According to ML-r²SCAN, Ga₂CrZn (P4/mmm, no. 123) has an unscreened free-carrier plasma energy ħω_p of 5.53 eV.
According to ML-r²SCAN, Zr₃Ir₂AuAl₃ (P6̄2m, no. 189) has a T_lum (film thickness 10 nm) of 18.2 %.
According to ML-r²SCAN, Co₂NbW₈ (C2/m, no. 12) has a bulk modulus of 286 GPa.
At the ML-r²SCAN level, Er₄Pd₃Cu (Im3̄m, no. 229) (remark: 4f moments left out) shows a spin polarization of the current of 8 %.
At the ML-r²SCAN level, WNi₃P₄ (Pca2₁, no. 29) shows a C12 of 128 GPa.
According to ML-r²SCAN, CoIr₄ (P6₃/mmc, no. 194) has a reflectance at 650 nm of 74.0 %.
At the ML-r²SCAN+rVV10 level, TiSeS (P21/m) shows a C44 of 13.3 GPa.
According to ML-r²SCAN, Sr₂Ti₂Al₄SnAu (Amm2, no. 38) has an imaginary part of the interband dielectric function at 0.5 eV of 37.2.
According to ML-r²SCAN, FeGaAgAu (P4mm, no. 99) has a spin polarization of the current of 48 %.
At the ML-r²SCAN, against HSE06's band edges level, Sn on Y's site in YRh3O6 (P212121) shows an energy separation between the deepest defect level and the nearest band edge of 0.89 eV.
At the ML-r²SCAN level, yttrium oxytungstate (P2₁2₁2₁, no. 19) (at 300 K) shows an off-diagonal contribution to lattice thermal conductivity in percent of 14.9.
According to ML-r²SCAN, La3SiSe2N3 (Fmm2) has a linear birefringence of 0.036.
At the ML-r²SCAN+rVV10 level, CsK4CuSb2 (R-3m) shows a c-axis hole mass m_h,c of 2.03 m_e.
According to ML-r²SCAN, In₂Te₃Se₂ (Cc, no. 9) (at 300 K) has a lattice thermal conductivity along the c axis of 0.97 W/mK.
According to ML-r²SCAN+U, LaAuO₃ (Pnma, no. 62) has a predicted hydrostatic deformation potential of the lowest direct gap (dE/d ln V) of -1.05 eV.
At the ML-r²SCAN level, K₄Pd(AsO₄)₂ (C2/m, no. 12) shows a m*_DOS (electrons) of 12.2 m_e.
At the ML-r²SCAN level, CrFe₂B₃Pt₁₃ (Cmmm, no. 65) shows a hyperbolic spectral bandwidth Δ(ħω) of 0.000 eV.
According to ML-r²SCAN+SOC, RbK2Cu3Bi2 (R-3m) has a k-linear conduction-band spin-splitting coefficient of 0.0000 eV Å.
At the ML-r²SCAN+rVV10 level, KCuHgGeTe₄ (I4̄, no. 82) shows a Θ_D from the first moment of the phonon DOS of 204 K.
According to ML-r²SCAN+rVV10, Ta₂Rh₃ (Cmcm, no. 63) has a cohesive energy per atom of 7.26 eV atom⁻¹.
At the ML-r²SCAN level, Mg₈Al₃Zn₆P₄ (P2/m, no. 10) shows an imaginary part of the interband dielectric function at 1.5 eV of 22.2.
According to ML-r²SCAN+rVV10, the anti-CdI2-structured Ta₂C(011̄1)/Pd(001) interface (remark: this method failed a lab check) has a work of adhesion (lesser of the work of separation and twice the metal surface energy) of 4.34 J/m^2.
According to ML-HSE06, on the structure from r²SCAN+U, of the electrons alone, at long wavelengths, LiGdTi₂O₆ (Pmn2₁, no. 31) has a linear birefringence of 0.086.
According to ML-r²SCAN+U, Mn₅AuGe₅BO₁₈ (P1, no. 1) has an energy gain of the FM state over the most stable alternative spin configuration of -8 meV per magnetic atom.